- a-Sb58Se42: ML-r2SCAN+D3 (remark: a learned potential made the glass) predicted electronic band gap ignoring tail states 1.1 eV
- a-Ge20As22Se51Ga7: ML-hybrid DFT (HSE06) (remark: a learned potential made the glass) predicted electronic band gap ignoring tail states 2.1 eV
- amorphous 59.1SiO2–25.8La2O3–15.1SrO (mol%): ML-DFT (r2SCAN) (remark: a learned potential made the glass) predicted band gap Eg including band-tail states 4.5 eV
- amorphous Al48Se34Sc18 oxide: ML-DFT (r2SCAN) (remark: a learned potential made the glass) predicted band gap Eg including band-tail states 3.5 eV
- a-Al0.52Te0.48O1.287N0.302: ML-DFT (r2SCAN) (remark: a learned potential made the glass) predicted band gap Eg including band-tail states 2.3 eV
- a-Ge37Ga9Si8Mg21Te25: ML-hybrid DFT (HSE06) (remark: a learned potential made the glass) predicted electronic band gap ignoring tail states 1.8 eV
- amorphous 70TiO2–30SiO2 (mol%): ML-hybrid DFT (HSE06) (remark: a learned potential made the glass) predicted band gap Eg including band-tail states 4.1 eV
- a-La0.74Si0.26O1.332N0.199: ML-hybrid DFT (HSE06) (remark: a learned potential made the glass) predicted band gap Eg including band-tail states 4.2 eV